ML-r²SCAN+rVV10 with HSE06 band edges gives V on Sn's site in MgBeSn2As4 (space group I-4) (remark: further charges may be stable) an E(+1/0) - E_VBM of 0.03 eV.